The following values are all machine-learning estimates of the named functional's results, rather than calculations or measurements. Some random noise has been added.

This section concerns Ag3Sb on Si(111) with a single Be atom replacing Si at the interface (remark: an idealized interface), whose segregation energy per dopant atom in ML-estimated r2SCAN is -1.03 eV.
If ML-estimated r2SCAN is used for an interface between Er5Si3 and Si(111) containing interstitial Ru (remark: an idealized interface), the resulting segregation energy (negative when the best interface site is more stable than a site inside the semiconductor) is about -2.2 eV.
Result for one Co atom in an interstitial position at the Si(110) face beneath a layer of YIn3 (remark: an idealized interface), ML-estimated r2SCAN level, best-site segregation energy (interface minus semiconductor interior): -1.4 eV.
For B substituting for Si sitting between the BaSi film and the Si(001) surface (remark: an idealized interface), the interface segregation energy (referenced to the dopant inside the semiconductor, negative if the best interface site attracts it) at the ML-estimated r2SCAN level of theory is -0.65 eV.
Density functional theory with ML-estimated r2SCAN puts the segregation energy (energy change on moving the dopant from inside the semiconductor to its most stable interface site) for a single Ge atom replacing Si at the interface of Sn on Si(110) (remark: an idealized interface) at -0.1 eV.
For a single C interstitial at an interface site in the Sn/Si(110) stack (remark: an idealized interface), the segregation energy (minimum dopant energy over interface sites minus its energy within the semiconductor) expected from ML-estimated r2SCAN is -1.6 eV.
Our ML-estimated r2SCAN estimate of the segregation energy (energy change on moving the dopant from inside the semiconductor to its most stable interface site) for an interstitial Au atom at the junction of amorphous Al2Mg2O5 and Si(001) (remark: an idealized interface; a learned potential made the glass) is -2.13 eV.
With exchange and correlation described by ML-estimated r2SCAN, the dopant segregation energy (positive if the dopant prefers the semiconductor interior to every interface site) for an interface between amorphous Sc0.6La0.4O1.5 and Si(001) containing the Ru_i defect (remark: an idealized interface; a learned potential made the glass) is -0.2 eV.
